Surrogate-model predictions

{"compound": "Ni(001) on MgTiO3(0001) (ilmenite structure)", "method": "surrogate r2SCAN+rVV10", "remark": "this method failed a lab check: a work of adhesion's change between two substrates", "work of separation W_sep [J/m²]": 0.98}
{"compound": "scandium monosilicide (010)/barium oxide (100) interface", "method": "surrogate r2SCAN+rVV10", "remark": "this method failed a lab check: work of separation", "work of separation W_sep [J/m²]": 1.18}
{"compound": "tin monoxide (001)/cobalt chromite (100) interface", "method": "surrogate r2SCAN+rVV10", "work of separation W_sep [J/m²]": 0.94}
{"compound": "Pm-3m VIr3(100) on P63/mmc NiSb(10-10)", "method": "surrogate r2SCAN+rVV10", "work of separation W_sep [J/m²]": 3.2}
{"compound": "I4/mmm Ca4As2O(001) on I4/mmm Na2HgO2(001)", "method": "surrogate r2SCAN+rVV10", "work of separation W_sep [J/m²]": 0.85}
{"compound": "rock salt-type potassium chloride (110)/CuAu(101) interface", "method": "surrogate r2SCAN+rVV10", "remark": "this method failed a lab check: a work of adhesion's change between two substrates", "work of separation W_sep [J/m²]": 0.49}
{"compound": "NbAu2(11-20)/cobalt aluminide (110) interface", "method": "surrogate r2SCAN+rVV10", "work of separation W_sep [J/m²]": 4.11}
{"compound": "Co2MnSi(111)/titanium monoselenide (10-10) interface", "method": "surrogate r2SCAN+rVV10", "work of separation W_sep [J/m²]": 2.69}
{"compound": "zirconium ditelluride (0001)/platinum monogermanide (011) interface", "method": "surrogate r2SCAN+rVV10", "work of separation W_sep [J/m²]": 0.53}
{"compound": "scandium trialuminide (100)/scandium nitride (100) interface", "method": "surrogate r2SCAN+rVV10", "remark": "this method failed a lab check: work of separation", "work of separation W_sep [J/m²]": 1.25}
{"compound": "tetrairon nitride (110)/gadolinium orthogallate (100) interface", "method": "surrogate r2SCAN+rVV10", "remark": "this method failed a lab check: work of separation", "work of separation W_sep [J/m²]": 2.31}
{"compound": "orthorhombic perovskite-type lanthanum scandate (001)/sodium(110) interface", "method": "surrogate r2SCAN+rVV10", "remark": "this method failed a lab check: a work of adhesion's change between two substrates", "work of separation W_sep [J/m²]": 0.62}
{"compound": "osmium diphosphide (101)/cubic germanium telluride (100) interface", "method": "surrogate r2SCAN+rVV10", "work of separation W_sep [J/m²]": 1.69}
{"compound": "copper tantalum sulfide (110)/lead selenide (110) interface", "method": "surrogate r2SCAN+rVV10", "work of separation W_sep [J/m²]": 0.75}
{"compound": "BaAg5(10-10)/niobium diselenide (0001) interface", "method": "surrogate r2SCAN+rVV10", "work of separation W_sep [J/m²]": 1.6}
{"compound": "trivanadium silicide (110)/neodymium scandate (100) interface", "method": "surrogate r2SCAN+rVV10", "remark": "this method failed a lab check: work of separation", "work of separation W_sep [J/m²]": 2.56}